Machine-learning estimates, not calculations

We ran ML-HSE06 on B occupying one N site and a single Cr interstitial on neighbouring sites in hexagonal BN and found that its Fermi-level-dependent binding energy at the valence band's top is 1.69 eV. When the Na_In-Fe_i pair in bixbyite In2O3 (Ia-3) is calculated with surrogate HSE06 (remark: shallow levels aren't counted), the transition level above valence band (+2/+1) is 0.69 eV.